Machine-learning estimates, not calculations

crystal  functional  remark  work of separation [J/m²]
Cd(0001) coating on Ti-terminated Ti2SC(0001)  ML-estimated r²SCAN+rVV10  this method has passed no lab check, and failed one on pairs that react  2.9
orthorhombic ZrGe2(010)/tetragonal Ir3Si(001) junction  ML-estimated r²SCAN+rVV10  -  5.2